Estimated by a model fitted to DFT

* tetragonal SnO2(110)/rhombohedral RbDyS2(11-20) stack: ML-estimated r2SCAN+rVV10 work of separation W_sep 1.07 J/m^2
* Pnma Ir2Si(001) on C2/m Ni3Sn4(001): ML-estimated r2SCAN+rVV10 work of separation W_sep 2.83 J/m^2
* D03 LaMg3(111)/hexagonal LiO(0001) stack: ML-estimated r2SCAN+rVV10 (remark: this method failed a lab check: work of separation) work of separation W_sep 6.26 J/m^2
* rhombohedral CuRhO2(10-11)/monoclinic Ga2O3(100) stack: ML-estimated r2SCAN+rVV10 work of separation W_sep 1.36 J/m^2
* tetragonal TaP(103)/orthorhombic K2S3(100) stack: ML-estimated r2SCAN+rVV10 (remark: this method failed a lab check: work of separation) work of separation W_sep 0.91 J/m^2
* B2 HoRh(110)/β-ThCl4(101) stack: ML-estimated r2SCAN+rVV10 (remark: this method failed a lab check: work of separation) work of separation W_sep 0.91 J/m^2
* tetragonal CuAu(110)/cubic Yb(100) stack: ML-estimated r2SCAN+rVV10 work of separation W_sep 2.67 J/m^2
* P63/mmc Ti(10-10) on P-62m Pd2Si(11-21): ML-estimated r2SCAN+rVV10 work of separation W_sep 4.22 J/m^2
* monoclinic TaSb2(10-1)/B27-TiB(101) stack: ML-estimated r2SCAN+rVV10 work of separation W_sep 2.87 J/m^2
* cubic CoSi2(110)/monoclinic Lu2WO6(001) stack: ML-estimated r2SCAN+rVV10 (remark: this method failed a lab check: work of separation) work of separation W_sep 1.59 J/m^2
* P63mc MoN(10-10) on Cmc21 Cs2Se3(010): ML-estimated r2SCAN+rVV10 (remark: this method failed a lab check: work of separation) work of separation W_sep 0.92 J/m^2
* Cmce Ga(111) on Pnnm CaCl2(100): ML-estimated r2SCAN+rVV10 (remark: this method failed a lab check: work of separation) work of separation W_sep 0.31 J/m^2